monolayer SnSe on W(100)
functional: ML-r2SCAN+rVV10 with HSE06 band edges
remark: this method failed a lab check
φ_Bn: 0.7 eV

amorphous Hf43As43Zr14 oxide
functional: ML-r2SCAN+rVV10
remark: a learned potential made the glass
density: 6.3 g/cm^3

UOsP in P-62m, (11-20) surface
functional: ML-r2SCAN+rVV10
surface energy: 2.1 J/m²

Be₁₀Fe₃Sb₃Te₆P₂S in P2₁, #4
functional: ML-DFT-HSE06
estimated energy gap: 0.9 eV

SrₓCa₁₋ₓTiO₃ (x = 0.5)–NaTaO₃ heterointerface (substrate: AgTaO₃(001))
functional: an ML model of a dielectric-dependent hybrid+SOC
remark: this method failed a lab check
valence band discontinuity ΔE_v (positive if higher in Sr₀.₅Ca₀.₅TiO₃): 0.5 eV

AlAs–InₓAl₁₋ₓP (x = 0.5625) heterointerface (substrate: AlAs₀.₉₃₇₅P₀.₀₆₂₅(001))
functional: ML-HSE06+SOC
remark: this method failed a lab check
valence band discontinuity ΔE_v (positive if higher in AlAs): 0.2 eV

P4/mmm FePd(001) on P213 CoSi(110)
functional: ML-r2SCAN+rVV10
remark: this method failed a lab check
work of separation: 4.1 J/m²

Zn9Cd3P8 in P4/nnc
functional: ML-DFT-HSE06
estimated energy gap: 0.9 eV

Co₂NiSi in Fm3̄m, #225
functional: ML-r2SCAN, quasi-harmonic to first order
mean linear thermal expansion coefficient at 300 K from r2SCAN: 11 ppm/K

R-3m MoB2(10-14) on P4mm PbTiO3(100)
functional: ML-r2SCAN+rVV10 with HSE06 band edges
remark: this method failed a lab check
φ_Bn: 0.5 eV

SnGe₄Te₄Se in R3m, #160, Mn_Sn, in the growth that favours it most
functional: ML-r2SCAN+rVV10 with HSE06 band edges
remark: further charges may be stable
energy of defect formation with the Fermi level at the gap centre: 0.2 eV

BiInO₃(110)/MgO(100), fit 2
functional: ML-r2SCAN+rVV10
remark: this method failed a lab check
work of separation: 0.7 J/m²

Cr₅B₃(001)/LaN(100), fit 2
functional: ML-r2SCAN+rVV10
remark: this method failed a lab check
work of separation: 2.9 J/m²

VSiTe₃ homobilayer
functional: ML-r2SCAN+rVV10
remark: this method failed a lab check
work of separation: 0.29 J/m²

AlTiNS₂ in P6̄m2, #187
functional: ML-DFT-r2SCAN
intraband plasma frequency: 0.8 eV

KAu₄Bi₂ in I4̄c2, #120, (100) face
functional: an ML model of the study of adsorption in HSE06 (starting from r2SCAN's structures)
HSE06 adsorption energy of H: 0.0 eV

1L antimonene supported on PtTe
functional: ML-r2SCAN+rVV10
unrelaxed work of adhesion: 0.4 J/m²

a-Nb₂O₅-HfO₂-ZrO₂-Y₂O₃ (molar ratio 21.3:41.3:29.7:7.7)
functional: ML-DFT-r2SCAN
remark: a learned potential made the glass
ε(0): 21

Ba₃Al₂As₄ in R3m, #160, at 300 K
functional: ML-r2SCAN+rVV10
isotopically pure lattice thermal conductivity: 1.3 W/mK

Zn₂Ge₃O₈ in Cmc2₁, #36, (130) face
functional: ML-DFT-r2SCAN
IP: 7.0 eV

HfZr2Ti2InN6 in Pmm2, (150) surface
functional: ML-DFT-r2SCAN
work function Φ: 3.0 eV

Sr2LaGaO5 in Fmmm
functional: ML-DFT-r2SCAN
ε_∞: 3.9

AgGaP2Se6 in P-31c, Ga vacancy
functional: ML-r2SCAN+rVV10 with HSE06 band edges
remark: further charges may be stable
ε(0/1-) − E_v: 0.3 eV

Zn4FeSb2TeS7 in Pnma, (001) surface
functional: ML-r2SCAN+rVV10
IP: 4.8 eV

film of ScCo on InGaP₂(001)
functional: ML-r2SCAN with HSE06 band edges
remark: this method failed a lab check
φ_Bn: 0.5 eV

Y2Ga6CuNi9 in Cmme
functional: ML-DFT-r2SCAN
shear elastic modulus: 60 GPa

Ta₂V₂CuNiO₁₂ in Cmc2₁, #36, Cu_Ta, in the growth that favours it most
functional: ML-r2SCAN with HSE06 band edges
remark: further charges may be stable
energy of defect formation with the Fermi level at the gap centre: 2.2 eV

solid solution of bismuth in platinum at a temperature of 550 K
functional: ML-DFT-r2SCAN
free energy of solute segregation to grain boundaries: -0.7 eV

C13H9NO2 in P21
functional: ML-r2SCAN+rVV10
valence-band hole effective mass: 7 m0

La₃Nb electrode on a-ZrO₂
functional: ML-DFT-r2SCAN
remark: a learned potential made the glass; this method failed a lab check
effective work function: 3.6 eV

KₓAg₁₋ₓSbO₃ (x = 0.5)–BaTiO₃ heterointerface (substrate: KTaO₃(001))
functional: an ML model of a dielectric-dependent hybrid+SOC
remark: this method failed a lab check
conduction band discontinuity ΔE_c (positive if higher in BaTiO₃): 1.9 eV

KNaCu₆S₄ in R3̄m, #166
functional: ML-r2SCAN+rVV10
static relative permittivity: 9